At the ML-r²SCAN level, TiTa2C3 (titanium tantalum carbide) (P-3m1, No. 164) shows a shear modulus of elasticity of 231 GPa.
According to ML-r²SCAN, Ra3P2S6O2 (P21, No. 4) has a shear modulus of elasticity of 13.2 GPa.
According to ML-r²SCAN, the (010) surface plane of RaSi (radium silicide) (Cmcm, No. 63) has an electron work function of 1.69 eV.
At the ML-r²SCAN level, a (001)-oriented La9Y6As2S13 surface (Cm, No. 8) shows an electron work function of 2.60 eV.